# Estimates from a network trained on simulations for real and hypothetical materials (not calculations)

## Ni(001)/NiSi2(110) (fluorite type) interface
ML-r²SCAN+rVV10 results
remark: this method failed a lab check
work of separation: 4.33 J m⁻²

## Tl(0001) on VC(110) (rock salt structure)
ML-r²SCAN+rVV10 results
remark: this method failed a lab check
work of separation: 1.84 J m⁻²

## Ba(110)/OsO2(110) (rutile type) interface
ML-r²SCAN+rVV10 results
remark: this method failed a lab check
work of separation: 3.23 J m⁻²

## Ta(110) on MgGa2O4(001) (spinel structure)
ML-r²SCAN+rVV10 results
remark: this method failed a lab check
work of separation: 1.64 J m⁻²

## V(110)/SrMoO4(112) (scheelite type) interface
ML-r²SCAN+rVV10 results
remark: this method failed a lab check
work of separation: 2.26 J m⁻²

## Cd(0001)/BaF2(110) (fluorite type) interface
ML-r²SCAN+rVV10 results
remark: this method failed a lab check
work of separation: 0.36 J m⁻²

## Cu(001)/BeO(10−10) (wurtzite type) interface
ML-r²SCAN+rVV10 results
remark: this method failed a lab check
work of separation: 0.71 J m⁻²

## Ir(001)/ZrSi(210) (FeB type) interface
ML-r²SCAN+rVV10 results
remark: this method failed a lab check
work of separation: 5.06 J m⁻²